Rough figures, taken from calculations and perturbed at random.

For tetragonal Hf3Si2(111)/cubic LaMg(100), approximate r2SCAN+rVV10 gives the work per unit area to separate the interface into two free surfaces as 1.88 J m⁻².
Estimated work per unit area to separate the interface into two free surfaces for P4/mmm SrNb4O6(001) on P-3m1 PtTe2(0001) (approximate r2SCAN+rVV10): 0.58 J m⁻².
We consider I4/m Ti5Te4(110) on I4/mcm Ta2B(101), for which the approximate r2SCAN+rVV10 work per unit area to separate the interface into two free surfaces is 1.5 J m⁻².
Approximate r2SCAN+rVV10 puts the work per unit area to separate the interface into two free surfaces for tetragonal CoSn2(110)/tetragonal Bi2OS2(001) (remark: this method failed a lab check: work of separation) at about 0.53 J m⁻².
Within the approximate r2SCAN+rVV10 approximation, the work per unit area to separate the interface into two free surfaces for B2 NdCd(110)/orthorhombic KAs(001) (remark: this method failed a lab check: work of separation) takes the value about 1.08 J m⁻².
The work per unit area to separate the interface into two free surfaces obtained with approximate r2SCAN+rVV10 for Pm-3m NiAl(110) on F-43m TiCoSb(110) (remark: this method failed a lab check: work of separation) is about 3.1 J m⁻².
Method: approximate r2SCAN+rVV10; property: work per unit area to separate the interface into two free surfaces; structure: cubic Pd13Te3(100)/inverse perovskite Ti3AlN(100); value: about 4.1 J m⁻².
Q: What is the approximate r2SCAN+rVV10 reversible work per unit area to separate the interface into two free surfaces for Pd(111) on Ti5Si3(10−10) (Mn5Si3 structure) (remark: this method failed its lab check)? A: about 4.40 J m⁻².
If approximate r2SCAN+rVV10 is used for C2/c SrGeO3(11-1) on Pnma SrH2(100), the resulting work per unit area to separate the interface into two free surfaces is about 0.71 J m⁻².
In the approximate r2SCAN+rVV10 description of R-3m CuRhO2(01-12) on Fd-3m Si(100), the work per unit area to separate the interface into two free surfaces is 2.63 J m⁻².
Q: What is the approximate r2SCAN+rVV10 work per unit area to separate the interface into two free surfaces for trigonal Sb2Te(0001)/cubic Rb2PbCl6(111) (remark: this method failed a lab check: work of separation)? A: 0.52 J m⁻².
The work per unit area to separate the interface into two free surfaces for orthorhombic Ag3PS4(010)/cubic BeSe(111)A, according to approximate r2SCAN+rVV10, is about 0.64 J m⁻².
Within approximate r2SCAN+rVV10, the work per unit area to separate the interface into two free surfaces for F-43m AlAs(110) on Pmc21 AlInN2(100) [wurtzite (11-20)] comes to about 1.4 J m⁻².
The short answer is that the approximate r2SCAN+rVV10 reversible work per unit area to separate the interface into two free surfaces for the GeO2(110) (rutile structure)–Os(0001) interface (remark: this method failed a lab check: a work of adhesion's change between two substrates) is 1.1 J m⁻².
